Estimates, from a fitted model

For each compound: ML-estimated formation enthalpy [eV/atom]; ML-estimated volume per atom [Å³]
TiThO4 [I41/amd, No. 141] = -3.7, 13.73
PtNp = -0.9, 22.3
U3Al2 = -0.19, 21.7
MoThO5 = -2.9, 14.44
U3Al11 = -0.27, 19.06
ThSiSe = -1.4, 23.0
CrPu3Se6 = -1.6, 23.6
Y2.98Th0.02Fe5O12 = -2.6, 11.86
CdUCa2O6 = -3.0, 13.93
AmTe2 = -1.3, 29.5
Co7Pu6 = -0.24, 17.22
Rh6Fe3U2O18 = -1.7, 11.20
ThAu3 = -0.63, 20.8
PuS2 = -1.9, 20.7
Nb4PoBiP2 = -0.60, 19.11
Mn2Rb14Po3Br30 = -1.5, 36.6